1. intermetallic IrRu₂Zn (space group #123): ML-r²SCAN spectral reflectance R(λ) at 650 nm 72.7 %